Estimated by a model fitted to DFT

- SrTiO3 in I4/mcm, Cl migration by the vacancy mechanism, tetragonal, on O's site, paired with a vacancy of O, charge +1: ML-r2SCAN kinetic barrier to long-range diffusion 2.2 eV
- HfZrO4 in Pc, nearest-neighbour configuration of Al substituting for Zr and the Si_O substitutional defect, an ordered alloy: estimated HSE06 (remark: shallow levels aren't counted) thermodynamic +3/+1 level above the valence band 3.22 eV
- monoclinic HfO2 in P21/c, P on O's site next to Sr on Hf's site: ML-HSE06 reaction energy gain for P_O(+1) + Sr_Hf(-2) → P_O–Sr_Hf(-1) 1.18 eV
- β-Si3N4, Hf_Si-Be_i pair: ML-estimated HSE06 binding energy (Fermi level at mid-gap) 0.46 eV
- ZnS, +2 state of interstitial Be, zinc-blende: surrogate r2SCAN diffusion barrier 0.82 eV
- diamond (C), nearest-neighbour configuration of an extra H atom between lattice sites and Mo at a site normally held by C: surrogate HSE06 energy gain upon Mo_C(0) + H_i(-1) → Mo_C–H_i(-1) 1.58 eV
- α-Al2O3, Hf_Al-Sr_Al complex: ML-estimated HSE06 energy gain upon Hf_Al(-1) + Sr_Al(-1) → Hf_Al–Sr_Al(-2) 0.09 eV
- TiO2 in I41/amd, interstitially diffusing Re with charge +2, anatase: ML-predicted r2SCAN migration barrier 1.7 eV